| crystal | functional | remark | result |
|---|---|---|---|
| amorphous W68Ga16Se16 oxide | ML-r2SCAN+rVV10 | a learned potential made the glass | elastic modulus (E) 36 GPa |
| Sb(0001) on LiTaO3(10−10) (lithium niobate structure) | ML-r2SCAN+rVV10 | this method failed a lab check | ideal work of separation 0.3 J m⁻² |